{"compound": "tetragonal Mo6Ge2P", "space_group": "P-4m2, #115", "method": "ML-r2SCAN meta-GGA", "formation energy per atom [eV per atom]": -0.19}
{"compound": "tetragonal ScGaAl2(1 1 1) slab", "space_group": "P4/mmm, #123", "method": "ML-r²SCAN+rVV10", "specific surface energy [J m-2]": 1.38}
{"compound": "tetragonal magnesium ditantalate", "space_group": "P42/mnm, #136", "system": "aluminum on the magnesium site (Al_{Mg})", "method": "ML-r²SCAN with HSE06 band edges", "remark": "further charges may be stable", "(+/0) level relative to the valence band maximum [eV]": 3.87}
{"compound": "cubic Eu15Zr5Te12O8(1 0 0) slab", "space_group": "P-43m, #215", "method": "ML-r2SCAN meta-GGA", "VBM depth below vacuum [eV]": 2.36}